formula; symmetry; system; functional; remark; result
Cl2GeS; Pnna; (0 0 1) surface plane; ML-RPBE; -; ΔE_H (RPBE) 1.35 eV
BaGe3Hg3O11; Ima2; -; ML-r²SCAN, quasi-harmonic to first order; -; mean linear thermal expansion coefficient at 300 K from r2SCAN 7.6 ppm/°C
a-Ge27Ga10Se46Te17; -; -; an ML model of a learned potential; -; density ρ 4.66 g/cc
B8BeC3O22Sb3; R-3; (0001) surface plane; ML-r2SCAN meta-GGA; -; E_vac − E_VBM 5.73 eV
Tl2RbScCl6 (thallium rubidium scandium chloride); Fm-3m; -; ML-r2SCAN meta-GGA; -; enthalpy of formation -1.96 eV/atom
Ba2DyO6Sb; P21/c; -; ML-r2SCAN meta-GGA; without LO-TO splitting; maximum zone-center phonon frequency (no LO-TO splitting) 762 cm-1
CuP2Se; Pbca; N dopant on a Se site (NSe); ML-HSE06 hybrid DFT; further charges may be stable; E(-/0) - E_VBM 0.46 eV
K4P2O6; P-3m1; F on O's site, in the growth that favours it most; ML-r²SCAN with HSE06 band edges; further charges may be stable; formation energy for EF in the middle of the band gap 1.36 eV
Tc7Co intermetallic; Im-3m; paired Co-on-Tc and Tc-on-Co antisites, charge: 0; ML-r2SCAN meta-GGA; -; formation energy of a close antisite pair -0.15 eV
LiTl(100) (Pm-3m)/CdS(100) (F-43m) stack; -; -; ML-r²SCAN+rVV10 with HSE06 band edges; this method failed a lab check; n-type barrier height 0.03 eV
AlFMn7O14Pb2Sn2; P-1; -; ML-r2SCAN meta-GGA; without LO-TO splitting; maximum zone-center phonon frequency (no LO-TO splitting) 738 cm-1
Sb(0001)–ZrO2(210) (polar orthorhombic hafnia type) interface; -; -; ML-r²SCAN+rVV10; this method failed a lab check; interfacial work of separation 0.47 J m⁻²
a-Si33Ga6Se26Te35; -; -; ML-r²SCAN+D3; a learned potential made the glass; estimated electronic gap not counting tail states 1.63 eV
ruthenium in hexagonal close-packed cobalt at 900 K; -; -; ML-r2SCAN meta-GGA; -; grain-boundary segregation free energy ΔG_seg -0.20 eV
Ag2HgS2; P21/c; (22-1) surface, from the bulk band edges; ML-r²SCAN+rVV10; -; E_vac − E_VBM 5.70 eV
Ra2La3TaSe3O15; Pnma; -; ML-r2SCAN meta-GGA; -; ion-clamped dielectric constant (r²SCAN) 3.82
Ba2AlNbO6 (barium aluminum niobium oxide); Fm-3m; (2 1 1) surface plane, from the bulk band edges; ML-HSE06 hybrid DFT; -; E_vac − E_VBM 6.82 eV
ZrS3 monolayer contacted by ZrN(100); -; -; ML-r²SCAN+rVV10 with HSE06 band edges; this method failed a lab check; n-type barrier height 0.19 eV
NiPtZnAl; F-43m; Al migration by the interstitial mechanism, path: the easiest; ML-r²SCAN on a learned potential's paths; -; migration energy 0.51 eV
CaIn2 intermetallic; Imma; (0 1 1) surface plane; an ML model of the study of adsorption in HSE06+D4 (starting from r²SCAN+rVV10's structures); -; O* adsorption energy ΔE_ads (hybrid DFT, HSE06+D4) -0.98 eV
CoCr2GeO6; R3; -; ML-HSE06 hybrid DFT; -; estimated bandgap 4.06 eV
LiBi2; C2/m; -; ML-r²SCAN+rVV10; -; enthalpy of formation -0.19 eV/atom
Y2CuAl8 intermetallic; P4/mmm; -; ML-r2SCAN meta-GGA; -; ωp 4.86 eV
CaO6PdTe; P-31c; -; ML-r2SCAN meta-GGA; -; enthalpy of formation -1.51 eV/atom